{"formula": "Y4Sb2PTe", "sg": "P2/m", "xc": "ML-DFT (r2SCAN)", "interband ε2 (2 eV)": 8.6}
{"formula": "ScBi2In2", "sg": "Cm", "xc": "ML-DFT (r2SCAN)", "interband ε2 (2 eV)": 29.6}
{"formula": "CrNi2Ga2", "sg": "C2/m", "xc": "ML-DFT (r2SCAN)", "interband ε2 (2 eV)": 22.0}
{"formula": "Ca5Mg15Ni16Ag4", "sg": "P63/mmc", "xc": "ML-DFT (r2SCAN)", "interband ε2 (2 eV)": 13.2}
{"formula": "Mn4AuGeN2", "sg": "P-6m2", "xc": "ML-DFT (r2SCAN)", "interband ε2 (2 eV)": 20.0}
{"formula": "CaLaPd2Ga4", "sg": "Amm2", "xc": "ML-DFT (r2SCAN)", "interband ε2 (2 eV)": 17.3}
{"formula": "Y2Ge3Zr", "sg": "P2", "xc": "ML-DFT (r2SCAN)", "interband ε2 (2 eV)": 16.8}
{"formula": "IrAl4Ge", "sg": "I4_1/amd", "xc": "ML-DFT (r2SCAN)", "interband ε2 (2 eV)": 12.5}
{"formula": "Ba5ScZn6As3Pd10", "sg": "R3m", "xc": "ML-DFT (r2SCAN)", "interband ε2 (2 eV)": 14.2}
{"formula": "Ti2Mg3Sn", "sg": "P6_3/mmc", "xc": "ML-DFT (r2SCAN)", "interband ε2 (2 eV)": 19.3}
{"formula": "AlV5Ir2", "sg": "Fmmm", "xc": "ML-DFT (r2SCAN)", "interband ε2 (2 eV)": 32.9}
{"formula": "TiIn5S3", "sg": "R-3m", "xc": "ML-r2SCAN+rVV10", "interband ε2 (2 eV)": 18.3}
{"formula": "W2Ru3Mg", "sg": "P4/mmm", "xc": "ML-DFT (r2SCAN)", "interband ε2 (2 eV)": 32.0}
{"formula": "Ti5GeFe4", "sg": "C2", "xc": "ML-DFT (r2SCAN)", "interband ε2 (2 eV)": 27.0}
{"formula": "Ni4InAs", "sg": "Cmcm", "xc": "ML-DFT (r2SCAN)", "interband ε2 (2 eV)": 16.8}
{"formula": "Fe3SnBi5Au6", "sg": "P4/mmm", "xc": "ML-r2SCAN+rVV10", "interband ε2 (2 eV)": 25.2}